Machine-learning estimates, not calculations

We ran estimated r2SCAN+rVV10 on a Fd-3m MgCu2(100)/P21/c Pt5Se4(001) junction and found that its W_sep is 2 J/m2.
We ran estimated r2SCAN+rVV10 on a Pm-3m ScAl3(100)/I-42d CdGeAs2(100) junction (remark: this method failed a lab check: work of separation) and found that its W_sep is 1.6 J/m2.
We ran estimated r2SCAN+rVV10 on Pm-3m AuZn(111) on P-3m1 PtSe2(0001) and found that its W_sep is 0.9 J/m2.
We ran estimated r2SCAN+rVV10 on P6/mmm TiB2(0001) on Pnma Ir2Si(010) and found that its W_sep is 6.1 J/m2.
We ran estimated r2SCAN+rVV10 on Fm-3m Al(100) on P4132 Ta3Al2C(110) and found that its W_sep is 3.3 J/m2.
When Cmcm SnSe(010) on R-3c AlF3(10-11) is calculated with estimated r2SCAN+rVV10, the W_sep is 0.2 J/m2.
When P63/mmc MoSe2(0001) on P63mc MgTe(10-10) is calculated with estimated r2SCAN+rVV10, the W_sep is 0.3 J/m2.
When Fm-3m La(111) on P-4m2 InGaP2(112) [zincblende (110)] is calculated with estimated r2SCAN+rVV10 (remark: this method failed a lab check: work of separation), the W_sep is 2.3 J/m2.
When a Pmmn Cu3Sn(100)/Pm-3m ThTe(110) junction is calculated with estimated r2SCAN+rVV10, the W_sep is 1.7 J/m2.
When a P63/mmc NbSe2(0001)/Pm-3n Nb3Te(110) junction is calculated with estimated r2SCAN+rVV10, the W_sep is 2.5 J/m2.
We ran estimated r2SCAN+rVV10 on a P4/mmm TiAlN2(001) [rock salt (100)]/C2/m Hf2Te(001) junction and found that its W_sep is 1.4 J/m2.
When Pa-3 CuS2(100) on F-43m BN(100) is calculated with estimated r2SCAN+rVV10 (remark: this method failed a lab check: work of separation), the W_sep is 1.3 J/m2.